Compound & Space group & Theory & Plasma energy [eV] \\
\hline
NdCrOTe$_2$ & C2/m & ML-r2SCAN & 1.38 \\
SrNi$_2$Cu & P4/mmm & ML-r2SCAN & 4.03 \\